Machine-learning estimates, not calculations

Ga on Zr's site next to W on Zr's site in monoclinic ZrO2 (P21/c) was studied in ML-HSE06 (remark: shallow levels aren't counted), where its -2/-3 thermodynamic level (from VBM) equals 5.18 eV.
Within ML-estimated r2SCAN, S migration by the vacancy mechanism in SiC (F-43m) (3C, on Si's site, paired with a vacancy of Si, charge -2) is found to have a migration enthalpy of 4.44 eV.